ML-estimated band-gap energy [LaI2.85S0.15] = 2.90 eV